BaCa2Si2O7 (space group Cmcm), Si monovacancy by ML-r2SCAN with HSE06 band edges (remark: further charges may be stable) -> (0/-) CTL above the VBM 2.67 eV
GdVF4 (space group C2/c), H interstitial by ML-r2SCAN with HSE06 band edges (remark: further charges may be stable) -> (0/-) CTL above the VBM 1.82 eV
Sr3Al2P4 (space group C2/c), Ti incorporated on the Al sublattice by ML-hybrid DFT (HSE06) (remark: further charges may be stable) -> (0/-) CTL above the VBM 1.68 eV
Pb2In2S5 (space group C2/m), B on In's site by ML-r2SCAN with HSE06 band edges (remark: further charges may be stable) -> (0/-) CTL above the VBM 1.49 eV
K2HgSe2 (space group I4/mmm), K monovacancy by ML-r2SCAN+rVV10 with HSE06 band edges (remark: further charges may be stable) -> (0/-) CTL above the VBM 0.82 eV
SeOBr4 (space group I4), Tb incorporated on the Se sublattice by ML-r2SCAN+rVV10 with HSE06 band edges (remark: further charges may be stable; 4f levels left out) -> (0/-) CTL above the VBM 0.80 eV
Zn2Si2SbAs3 (space group C2), Po incorporated on the As sublattice by ML-r2SCAN with HSE06 band edges (remark: further charges may be stable) -> (0/-) CTL above the VBM 1.27 eV
CaPb(PO4)2 (space group C2/c), interstitial O by ML-hybrid DFT (HSE06) (remark: further charges may be stable) -> (0/-) CTL above the VBM 2.58 eV